# Machine-learning estimates (not first-principles results)

Ca2Co3Ge5 [C2/c]
functional: ML-r²SCAN
unscreened free-electron (Drude) plasma energy: 2.2 eV

orthorhombic Al3HfMg2W2 [Fmmm]
functional: ML-r²SCAN
unscreened free-electron (Drude) plasma energy: 3.8 eV

orthorhombic NbW2 [Fmmm]
functional: ML-r²SCAN
unscreened free-electron (Drude) plasma energy: 7.4 eV

monoclinic Ag5Ni4 [C2/m]
functional: ML-r²SCAN
unscreened free-electron (Drude) plasma energy: 5.2 eV

orthorhombic Ag3Ga6TiZn2Zr3 [Cmcm]
functional: ML-r²SCAN
unscreened free-electron (Drude) plasma energy: 3.2 eV

Zr8Au2Sn [Imm2]
functional: ML-r²SCAN
unscreened free-electron (Drude) plasma energy: 2.2 eV

rhombohedral Ge5LiRh6 [R-3m]
functional: ML-r²SCAN
unscreened free-electron (Drude) plasma energy: 4.7 eV

CaMg11Pt [C2/m]
functional: ML-r²SCAN
unscreened free-electron (Drude) plasma energy: 5.0 eV

rhombohedral GaN4Zr3 [R-3m]
functional: ML-r²SCAN
unscreened free-electron (Drude) plasma energy: 4.6 eV

tetragonal GaRh2Sn [P4/mmm]
functional: ML-r²SCAN
unscreened free-electron (Drude) plasma energy: 5.5 eV

orthorhombic H2PdRh2 [Ibam]
functional: ML-r²SCAN
unscreened free-electron (Drude) plasma energy: 5.1 eV

trigonal Al2La4Mg2PdSn9 [P3m1]
functional: ML-r²SCAN
unscreened free-electron (Drude) plasma energy: 3.2 eV

rhombohedral Co7IrMnZr3 [R3m]
functional: ML-r²SCAN
unscreened free-electron (Drude) plasma energy: 2.6 eV

tetragonal Ge3MgMo2 [P4mm]
functional: ML-r²SCAN
unscreened free-electron (Drude) plasma energy: 2.6 eV

ε-Au3In
functional: ML-r²SCAN
unscreened free-electron (Drude) plasma energy: 8.4 eV

rhombohedral Co4IrZr5 [R-3]
functional: ML-r²SCAN
unscreened free-electron (Drude) plasma energy: 3.4 eV

tetragonal CuHf4Pd [P4/mmm]
functional: ML-r²SCAN
unscreened free-electron (Drude) plasma energy: 3.8 eV

orthorhombic GeNTi3 [Cmcm]
functional: ML-r²SCAN
unscreened free-electron (Drude) plasma energy: 3.3 eV

La6Al2GeO [Fm-3m]
functional: ML-r²SCAN
unscreened free-electron (Drude) plasma energy: 3.0 eV

hexagonal ScSn2 [P-62m]
functional: ML-r²SCAN
unscreened free-electron (Drude) plasma energy: 4.1 eV

orthorhombic BaIn2Si5 [Immm]
functional: ML-r²SCAN
unscreened free-electron (Drude) plasma energy: 4.1 eV

orthorhombic La3Pt4Y [Pmm2]
functional: ML-r²SCAN
unscreened free-electron (Drude) plasma energy: 4.5 eV

monoclinic C3N2OZr6 [C2/m]
functional: ML-r²SCAN
unscreened free-electron (Drude) plasma energy: 5.2 eV

orthorhombic AuCrGaLaNi4Zr4 [Cmmm]
functional: ML-r²SCAN
unscreened free-electron (Drude) plasma energy: 2.6 eV